Surrogate-model predictions

θ-Al2O3, 1NN complex of the Cl-on-O substitution with interstitial C; ML-estimated HSE06 (remark: shallow levels aren't counted); (+3/+2) level measured from the valence band maximum 1.32 eV